Learned estimates of DFT results (not simulated directly):

When Ir3 Pt4 Sb1 (space group I4/mmm, No. 139) is calculated with ML-r²SCAN, the absorption cross section per unit volume of a small sphere in water from 400 to 700 nm is 10.1 μm²/μm³.

When Ir5 Pd1 (space group I4/mcm, No. 140) is calculated with ML-r²SCAN, the electronic density of states at the Fermi level N(EF) is 1.12 per eV per atom.

When Ga2 S2 Ti5 (space group Cmce, No. 64) is calculated with ML-r²SCAN, the interband imaginary permittivity ε″ at 2 eV is 18.5.

We ran ML-r2SCAN+rVV10 on Ir1 Sb1 Sr3 (space group C2/m, No. 12) and found that its SOC-corrected cohesive energy is 3.73 eV per atom.

We ran ML-r2SCAN+rVV10 on W4GeAs8 (space group F-43m) and found that its magnetic moment per atom is 0.000 μB/atom.

When Ca1 La2 Pd1 Rh8 (space group R-3m, No. 166) is calculated with ML-r²SCAN, the intensity reflection coefficient at 650 nm is 66.5 %.

We ran ML-r²SCAN on Li4Y3ThSe8 (space group P21/m) and found that its estimated band gap in the presence of spin-orbit coupling is 0.00 eV.

When In3 Ni1 Pd2 Sc3 (space group P-62m, No. 189) is calculated with ML-r²SCAN, the interband imaginary permittivity ε″ at 0.75 eV is 21.5.